Estimates for ideal, clean interfaces

We ran ML-r²SCAN+rVV10 on orthorhombic YGe(111) grown on hexagonal WN(0001) and found that its W_sep is 3.78 J/m2.
We ran ML-r²SCAN+rVV10 on the Al(111)/MnP-type NiSi(111) interface (remark: this method has passed no lab check, and failed one on pairs that react) and found that its W_sep is 2.67 J/m2.
We ran ML-r²SCAN+rVV10 on orthorhombic Ge2ON2(110) grown on M'-type GdTaO4(001) and found that its W_sep is 2.06 J/m2.
When hexagonal YCu5(10-10) grown on B1 HoS(100) is calculated with ML-r²SCAN+rVV10, the W_sep is 1.77 J/m2.
When cubic ThN(111) grown on rhombohedral Ca2AsI(10-14) is calculated with ML-r²SCAN+rVV10 (remark: this method failed a lab check: work of separation), the W_sep is 0.96 J/m2.
When FeB-type TiB(001) grown on body-centered cubic V(100) is calculated with ML-r²SCAN+rVV10, the W_sep is 7.09 J/m2.
We ran ML-r²SCAN+rVV10 on hexagonal Ta2AlC(0001) grown on ε-GaSe(0001) (remark: this method failed a lab check: work of separation) and found that its W_sep is 1.51 J/m2.
We ran ML-r²SCAN+rVV10 on the V(110)/rock salt-type HfC(001) interface (remark: this method has passed no lab check, and failed one on pairs that react) and found that its W_sep is 3.84 J/m2.
When cubic KMgF3(100) grown on tetragonal Ba2SnO4(001) is calculated with ML-r²SCAN+rVV10, the W_sep is 2.03 J/m2.
We ran ML-r²SCAN+rVV10 on Pnma PtSi(011) on P63/mmc Ti3Al(20-21) and found that its W_sep is 3.45 J/m2.
When C2/m Ni3Sn4(100) on R-3m Tl2O(0001) is calculated with ML-r²SCAN+rVV10 (remark: this method failed a lab check: work of separation), the W_sep is 1.09 J/m2.
When CsCl-type TbMg(110) grown on body-centered cubic Nb(110) is calculated with ML-r²SCAN+rVV10, the W_sep is 2.68 J/m2.